Note: every value here is a machine-learned estimate of the named method's result; none was calculated or measured. Some random noise has been added.

Method: ML-r2SCAN; property: work of adhesion (energy per area to part the interface into relaxed surfaces, leaving the impurity where the energy is lower); structure: Sn(100) bonded to Al2O3(100) (β-gallia structure) with an amount of F equivalent to 0.90 ML in between (remark: not checked against measurements); value: 0.4 J/m².
The short answer is that the ML-r2SCAN relaxed work of separation (impurity left on the energetically preferred surface) for a layer of W(110) on a substrate of Si-ended Ti3SiC2(0001) (312 MAX structure) with O at a dose of 4.9e14 cm^-2 sandwiched between them (remark: not checked against measurements) is 2.47 J/m².
With ML-r2SCAN+rVV10, the work of separation for the Sn(100)/CaF2(111) (fluorite structure) boundary decorated with 2/3 ML of H (remark: this method failed a lab check: a work of adhesion's change between two substrates) is about 0.4 J/m².
For Ag(001) on TiC(001) (rock salt structure) with an amount of F equivalent to 0.44 ML where the two meet (remark: this method has passed no lab check, and failed one on pairs that react), we find the ML-r2SCAN+rVV10 work of separation after relaxation to be about 1.27 J/m².
[ML-r2SCAN+rVV10] The work of separation (relaxed, with the impurity staying on whichever surface gives the lower energy) for the Na(110)/ZrO2(111) (baddeleyite structure) boundary decorated with 12.1 atoms of F per square nanometre (remark: this method failed a lab check: a work of adhesion's change between two substrates) is about 1.0 J/m².
For V(110) bonded to LiTaO3(10-10) (lithium niobate structure) with C at 0.27 monolayer coverage in between (remark: not checked against measurements), the relaxed work of adhesion expected from ML-r2SCAN is about 1.74 J/m².
